Output of a DFT surrogate for materials that may not exist (not calculations)

Q: What does ML-r2SCAN meta-GGA give for Al8CuAg2Hg3Pb9 (space group P1, no. 1)?
A: The plasma frequency is 4.12 eV.

Task: estimate the ML-r²SCAN with HSE06 band edges result for a substitutional Ba impurity at the K site (BaK) in KBePO4 (space group Pna2_1, no. 33) (in the growth that favours it most) (remark: further charges may be stable).
Answer: formation energy ΔE_f with the Fermi level at the center of the bandgap 0.13 eV

Task: estimate the ML-r2SCAN meta-GGA result for melt-quenched amorphous Si0.57La0.43OxNy (N/(N+O) = 0.19) (remark: a learned potential made the glass).
Answer: per-atom formation energy -2.92 eV atom⁻¹

Task: estimate the ML-HSE06 + spin-orbit coupling result for an In0.0625Al0.875Ga0.0625N/AlxGa1−xN (x = 0.125) heterostructure, strained to AlN (0001) (remark: this method failed a lab check).
Answer: conduction band step from In0.0625Al0.875Ga0.0625N to Al0.125Ga0.875N -0.73 eV

Q: What does ML-HSE06 hybrid DFT give for a substitutional F impurity at the Se site (FSe) in CuP2Se (space group Pbca, no. 61) (remark: further charges may be stable)?
A: The (+1/0) defect level above the top of the valence band is 0.36 eV.

Task: estimate the ML-r²SCAN+rVV10 result for CsYCdSe3 (space group Cmcm, no. 63).
Answer: conduction-band effective mass 0.57 mₑ

Task: estimate the ML-HSE06 hybrid DFT result for As on the Cr site (AsCr) in CrAsTe (space group R-3, no. 148) (remark: further charges may be stable).
Answer: (+1/0) defect level above the top of the valence band 0.39 eV

Task: estimate the ML-HSE06 + spin-orbit coupling result for an Al0.5Ga0.5P0.5625Sb0.4375/Ge heterostructure, strained to AlAs0.125P0.875 (001) (remark: this method failed a lab check).
Answer: conduction band step from Al0.5Ga0.5P0.5625Sb0.4375 to Ge 0.23 eV

Task: estimate the ML-r²SCAN+rVV10 result for the Nb(110)–1L-MoSi2N4 interface.
Answer: work of adhesion W_adh for rigid separation 0.49 J m-2

Task: estimate the ML-r2SCAN meta-GGA result for Na3BeH5 (space group I4/mcm, no. 140).
Answer: ε_inf 2.76

Task: estimate the ML-r2SCAN meta-GGA result for NaCaMg2(BO3)2F (space group P-31c, no. 163) (at 300 K).
Answer: lattice thermal conductivity κ_pure of isotopically pure material 4.2 W/(m K)

Q: What does ML-r2SCAN meta-GGA give for V3NiC5 (space group Cmcm, no. 63)?
A: The estimated band-gap energy is 0.00 eV.